Estimated by a model fitted to DFT

{"formula": "Fm-3m InTe(100) on Ia-3 Sc2O3(100)", "xc": "surrogate r²SCAN+rVV10", "remark": "this method failed a lab check: work of separation", "interfacial work of separation [J m-2]": 0.85}
{"formula": "Ir(111)/ZrB2(10-11)", "xc": "surrogate r²SCAN+rVV10", "interfacial work of separation [J m-2]": 4.85}
{"formula": "V3Si(100)/Pb(111)", "xc": "surrogate r²SCAN+rVV10", "interfacial work of separation [J m-2]": 2.11}
{"formula": "I4/mcm CoSn2(101) on P63/mmc Mg(0001)", "xc": "surrogate r²SCAN+rVV10", "interfacial work of separation [J m-2]": 1.28}
{"formula": "Ag(111)/TiSi(210)", "xc": "surrogate r²SCAN+rVV10", "interfacial work of separation [J m-2]": 1.96}
{"formula": "IrO2(100)/SrSi6N8(010)", "xc": "surrogate r²SCAN+rVV10", "remark": "this method failed a lab check: work of separation", "interfacial work of separation [J m-2]": 2.52}
{"formula": "Ce(111) on LaScO3(100) (orthorhombic perovskite structure)", "xc": "surrogate r²SCAN+rVV10", "remark": "this method failed a lab check: a work of adhesion's change between two substrates", "interfacial work of separation [J m-2]": 1.72}
{"formula": "A15 W(100)/CuAlTe2(110)", "xc": "surrogate r²SCAN+rVV10", "remark": "this method failed a lab check: work of separation", "interfacial work of separation [J m-2]": 2.46}
{"formula": "MgCu2(110)/MgTa2O6(101)", "xc": "surrogate r²SCAN+rVV10", "remark": "this method failed a lab check: work of separation", "interfacial work of separation [J m-2]": 1.04}
{"formula": "Nb2B3(010)/MgF2(110)", "xc": "surrogate r²SCAN+rVV10", "remark": "this method failed a lab check: work of separation", "interfacial work of separation [J m-2]": 0.87}
{"formula": "ZrMo2(110)/Pt2B(0001)", "xc": "surrogate r²SCAN+rVV10", "interfacial work of separation [J m-2]": 4.9}
{"formula": "V3Si(110)/TiC(100)", "xc": "surrogate r²SCAN+rVV10", "interfacial work of separation [J m-2]": 3.84}